These calculated values have been blurred a little, so none is exact

compound & space group & case & functional & remark & trap level E_t − E_v (0/+) [eV] \\
\hline
HfZrO4 & Pc & vacancy of Hf next to interstitial H, an ordered alloy & approximate HSE06 hybrid DFT & the host may rearrange around v_Hf–H_i(+1); the host may rearrange around v_Hf–H_i(0) & 1.14 \\